ML-r2SCAN+rVV10 gives Rb2(SeH)I (R3m) a predicted band gap of 3.61 eV. ML-DFT (r2SCAN) predicts that cobalt tin iron oxide (CoSnFeO₃) (No. 11) has a predicted band gap of 0.39 eV. ML-DFT (r2SCAN) gives Hf₃Zn₃Ni₂Pt₄ intermetallic (No. 10) a predicted band gap of 0.00 eV. ML-r2SCAN+rVV10 predicts that Ra₂IBrF₂ (No. 15) has a predicted band gap of 4.80 eV.